Approximate values from a learned model for known or invented materials

When the Nb₂PtS₇ bilayer is calculated with ML-r²SCAN+rVV10 (remark: this method failed a lab check), the ideal work of separation is 0.327 J/m2.

We ran ML-hybrid DFT (HSE06) on Ca₃ZnO₄ (Pm-3m) and found that its electronic part of the relative permittivity (ε_el) is 3.73.

We ran ML-r²SCAN+rVV10 on the Sb₂AsS₂ bilayer (remark: this method failed a lab check) and found that its ideal work of separation is 0.388 J/m2.

We ran ML-DFT (r2SCAN) on Cs₄IrO₅ (I4) and found that its electron effective mass is 11.6 mₑ.

When LiBaCrF₆ (P312) is calculated with ML-r²SCAN+U, the m_h* is 37 mₑ.

We ran ML-r²SCAN+rVV10 on Al₃Sc(111) on top of PbF₂(111) (remark: this method failed a lab check) and found that its work of separation W_sep is 0.90 J/m2.

We ran ML-DFT (r2SCAN) on Y₃Zr₃Ge₆Pd₂ (Cc) and found that its shear elastic modulus is 58 GPa.

We ran ML-DFT (r2SCAN) on Rh₃Sn₂Ge (P-62m) and found that its estimated bandgap is 0.00 eV.

We ran ML-DFT (PBEsol) on Mg₁₂ZnSi₅Ni₆Ag₉ (Pm) and found that its incompressibility is 90 GPa.

When the monolayer PbI₂/ZrSiSe interface is calculated with ML-r²SCAN+rVV10 with HSE06 band edges (remark: this method failed a lab check), the electron injection barrier is 0.70 eV.

We ran ML-DFT (r2SCAN) on Ca2SnZrN4 (Pmn21) and found that its estimated bandgap is 1.93 eV.

When the (101) surface plane of PrMgSbO (P4/nmm) (from the bulk band edges) is calculated with ML-DFT (r2SCAN) (remark: 4f levels left out), the IP is 3.69 eV.